The numbers that follow are not calculations or measurements: all are machine-learned estimates of what the specified method would give. Some random noise has been added.

The table lists the ML-estimated r2SCAN minimum segregation energy (interface minus semiconductor interior, at the most favourable site) for the Sn_Si substitutional defect at the interface of ZrNi3 (relaxed from COD 1523228) on Si(001) (remark: an idealized interface) as about -0.8 eV.
The ML-estimated r2SCAN value of the dopant segregation energy (positive if the dopant prefers the semiconductor interior to every interface site) for the P-on-Si substitution where WGe2 meets Si(111) (remark: an idealized interface) is -1.3 eV.
Using ML-estimated r2SCAN, we find that the segregation energy (final minus initial energy as the dopant leaves the semiconductor interior for the best interface site) for an interstitial Pd atom at the Si(001) face beneath a layer of Ti3Sb (relaxed from COD 1531827) (remark: an idealized interface) is -1.8 eV.
For an interstitial Cl atom at the boundary between Si(110) and a film of CoSi (FeSi type) (remark: an idealized interface), the interface segregation energy (lowest-energy interface site minus semiconductor bulk site) expected from ML-estimated r2SCAN is about -3.9 eV.
